Output of a DFT surrogate (not simulated directly):

When tetragonal MgIn₂SiAs₄ (space group I4̄2m) (absolute temperature 300 K) is calculated with ML-r2SCAN, the κL (isotopically pure) is 13.0 W m-1 K-1. We ran ML-r2SCAN+rVV10 on monoclinic K₉Ce₃Y₆Bi₄S₂₈ (space group C2/m) (absolute temperature 300 K) and found that its κL (isotopically pure) is 1.34 W m-1 K-1. When tetragonal Mg₂Zn₃SeO₄ (space group I4̄m2) is calculated with ML-r2SCAN, the κL (avg., isotopically pure, 300 K, r2SCAN-BTE) is 20.4 W m-1 K-1. When ZnFeInO4 (space group Imma) (at 300 K) is calculated with ML-r2SCAN+U, the κL (isotopically pure) is 15.9 W m-1 K-1. We ran ML-r2SCAN on tetragonal PdW₄S₈ (space group I4̄m2) (absolute temperature 300 K) and found that its κL (isotopically pure) is 13.8 W m-1 K-1. We ran ML-r2SCAN+rVV10 on Sc3GaN4 (space group P2/m) and found that its κL (avg., isotopically pure, 300 K, r2SCAN-BTE) is 8.4 W m-1 K-1. When monoclinic BaGaRhO₆ (space group Cm) (absolute temperature 300 K) is calculated with ML-r2SCAN+U, the κL (isotopically pure) is 3.5 W m-1 K-1. We ran ML-r2SCAN on tetragonal LiMgNbO₄ (space group P4₁22) and found that its κL (avg., isotopically pure, 300 K, r2SCAN-BTE) is 5.9 W m-1 K-1. We ran ML-r2SCAN+U on monoclinic Mg₂FeNb₂O₈ (space group C2/c) (absolute temperature 300 K) and found that its κL (isotopically pure) is 4.8 W m-1 K-1. When Li5TaO5 (space group C2/m) is calculated with ML-r2SCAN, the κL (avg., isotopically pure, 300 K, r2SCAN-BTE) is 4.9 W m-1 K-1. We ran ML-r2SCAN on monoclinic Zn₂Sn₂As₃P (space group C2) and found that its κL (avg., isotopically pure, 300 K, r2SCAN-BTE) is 18.9 W m-1 K-1. We ran ML-r2SCAN+rVV10 on Sn4GeI2O5F4 (space group P-1) (at 300 K) and found that its κL (isotopically pure) is 1.87 W m-1 K-1. We ran ML-r2SCAN on monoclinic Be₁₅Pb₇O₂₅ (space group P2₁/m) and found that its κL (avg., isotopically pure, 300 K, r2SCAN-BTE) is 1.94 W m-1 K-1. When Ba2SrO3 (space group P-3m1) (at 300 K) is calculated with ML-r2SCAN, the κL (isotopically pure) is 2.75 W m-1 K-1. We ran ML-r2SCAN+U on tetragonal Y₂Fe₂O₅F₂ (space group I4₁/amd) (absolute temperature 300 K) and found that its κL (isotopically pure) is 4.0 W m-1 K-1. When orthorhombic MgHfSe₃ (space group Cmc2₁) (absolute temperature 300 K) is calculated with ML-r2SCAN+rVV10, the κL (isotopically pure) is 3.7 W m-1 K-1. When orthorhombic Nd₃TaO₇ (space group Pnma) (absolute temperature 300 K) is calculated with ML-r2SCAN, the κL (isotopically pure) is 2.46 W m-1 K-1. We ran ML-r2SCAN on tetragonal Ba₃SiO₅ (space group P4/ncc) and found that its κL (avg., isotopically pure, 300 K, r2SCAN-BTE) is 1.26 W m-1 K-1. When triclinic Be₆CGe₂O₁₂ (space group P1̄) (temperature: 300) is calculated with ML-r2SCAN, the κL (avg., isotopically pure, 300 K, r2SCAN-BTE) is 30.2 W m-1 K-1. When tetragonal Ra₁₅Sc₁₀Te₃Se₂S₁₀O₁₅ (space group P4/mmm) (absolute temperature 300 K) is calculated with ML-r2SCAN, the κL (isotopically pure) is 2.17 W m-1 K-1. We ran ML-r2SCAN+rVV10 on orthorhombic Ca₃BiO₃Cl₃ (space group Iba2) (absolute temperature 300 K) and found that its κL (isotopically pure) is 1.50 W m-1 K-1. We ran ML-r2SCAN on Ca5TeO4 (space group I-4m2) (at 300 K) and found that its κL (isotopically pure) is 4.8 W m-1 K-1. When La2Mg3SiP6 (space group Pnma) (at 300 K) is calculated with ML-r2SCAN+rVV10, the κL (isotopically pure) is 3.6 W m-1 K-1. When cubic Sr₂CaNiO₆ (space group Fm3̄m) (absolute temperature 300 K) is calculated with ML-r2SCAN+U, the κL (isotopically pure) is 3.04 W m-1 K-1. When monoclinic Tl₃₂TcAgHg₁₄Te₃₂ (space group C2/c) (temperature: 300) is calculated with ML-r2SCAN, the κL (avg., isotopically pure, 300 K, r2SCAN-BTE) is 0.240 W m-1 K-1. We ran ML-r2SCAN+rVV10 on trigonal Tb₇AlGe₄Cl₈ (space group P3) and found that its κL (avg., isotopically pure, 300 K, r2SCAN-BTE) is 2.55 W m-1 K-1. We ran ML-r2SCAN on triclinic Ba₃Pt₄O₁₁ (space group P1̄) (absolute temperature 300 K) and found that its κL (isotopically pure) is 6.5 W m-1 K-1. We ran ML-r2SCAN on trigonal Ga₃Al₂N₅ (space group P3̄) and found that its κL (avg., isotopically pure, 300 K, r2SCAN-BTE) is 94 W m-1 K-1. We ran ML-r2SCAN on trigonal YSc₂N₃ (space group P3̄m1) (absolute temperature 300 K) and found that its κL (isotopically pure) is 15.9 W m-1 K-1. When orthorhombic Cs₂MgCd₂Te₄ (space group Pnma) (temperature: 300) is calculated with ML-r2SCAN+rVV10, the κL (avg., isotopically pure, 300 K, r2SCAN-BTE) is 0.39 W m-1 K-1. We ran ML-r2SCAN+rVV10 on rhombohedral FrScS₂ (space group R3̄m) (absolute temperature 300 K) and found that its κL (isotopically pure) is 3.7 W m-1 K-1. We ran ML-r2SCAN on triclinic Na₂In₂GeS₆ (space group P1̄) (absolute temperature 300 K) and found that its κL (isotopically pure) is 0.70 W m-1 K-1.